RuRh6Ni5 (Immm, no. 71); ML-DFT (r2SCAN); reflectance at a wavelength of 633 nm 77 %
Sr11Rh12C18 (I-43m, no. 217); ML-DFT (r2SCAN); reflectance at a wavelength of 633 nm 40 %
Y2Co3Ir2Zr4 (Fmmm, no. 69); ML-DFT (r2SCAN); reflectance at a wavelength of 633 nm 55 %
YV2Ru2 (I4/mmm, no. 139); ML-DFT (r2SCAN); reflectance at a wavelength of 633 nm 53 %
MgNi6Si4 (P-6m2, no. 187); ML-DFT (r2SCAN); reflectance at a wavelength of 633 nm 51 %
YbIrBi (F-43m, no. 216); ML-r²SCAN+rVV10; reflectance at a wavelength of 633 nm 40 %
YPd3Rh2 (P-62m, no. 189); ML-DFT (r2SCAN); reflectance at a wavelength of 633 nm 64 %
Ca2In7Cu3 (Cmcm, no. 63); ML-DFT (r2SCAN); reflectance at a wavelength of 633 nm 70 %